Properties predicted by machine learning for materials that may not exist (not first-principles results)

When β-Al0.75Ga1.25O3/β-Al1.5In0.25Ga0.25O3 on β-AlIn0.25Ga0.75O3(010) is calculated with an ML model of a dielectric-dependent hybrid+SOC (remark: this method failed a lab check), the conduction band offset of β-Al1.5In0.25Ga0.25O3 with respect to β-Al0.75Ga1.25O3 is 0.2 eV.
When Al12Bi5Cu5Mg7 (P2/m) is calculated with ML-DFT (r2SCAN), the incompressibility is 58 GPa.
When the (100) surface plane of CsRbSb4Se7 (P21) is calculated with ML-DFT (r2SCAN), the surface energy γ is 0.1 J/m².
When MnCuZnP2 (Pm) is calculated with ML-r2SCAN+rVV10, the formation energy per atom is -0.3 eV/atom.
We ran ML-r2SCAN with HSE06 band edges on Cd2SeTe(001) with a ditungsten boride overlayer (remark: this method failed a lab check) and found that its n-type barrier height is 0.0 eV.
When O6SbScZn2 (P21/c) is calculated with ML-DFT (r2SCAN), the G-modulus is 88 GPa.
When C16H30N2O4 (C2) is calculated with ML-hybrid DFT (HSE06), the predicted energy band gap is 6.5 eV.
We ran ML-DFT (r2SCAN) on Ba4Ga11In3Pt2Zr2 (P4/mmm) and found that its plasma energy is 3.2 eV.
We ran ML-DFT (r2SCAN) on a crystalline NbTaC2 electrode on a-SiO2 (remark: a learned potential made the glass) and found that its unrelaxed W_sep is 0.9 J/m².
When Ba3InS13Sb3Sn2 (R3m) is calculated with ML-r2SCAN+rVV10, the hole effective mass m_p* is 1.1 mₑ.
When cubic KHgF3(100) contacted by orthorhombic Nb2B3(010) is calculated with ML-r2SCAN+rVV10 with HSE06 band edges (remark: this method failed a lab check), the n-type barrier height is -0.3 eV.
When the platinum(111)/titanium dioxide (001) (anatase type) interface is calculated with ML-r2SCAN+rVV10 with HSE06 band edges, the n-type barrier height is 0.8 eV.
When Ga6Hf2Rh (C2/m) is calculated with ML-DFT (r2SCAN), the formation energy per atom is -0.5 eV/atom.
We ran ML-r2SCAN with hybrid band edges on the interface between a-LuAlO3 and gallium nitride (remark: a learned potential made the glass; this method failed a lab check) and found that its conduction band offset (LuAlO3 minus GaN) is 1.9 eV.
When Li4O3 (Fddd) (temperature: 300 K) is calculated with ML-DFT (r2SCAN), the κ_lat without phonon-isotope scattering is 6 W/mK.
We ran ML-DFT (r2SCAN) on amorphous Fe67B15Ta10Ga8 (remark: a learned potential made the glass; the modulus is about 15% above a fully relaxed glass's) and found that its Young's modulus is 156 GPa.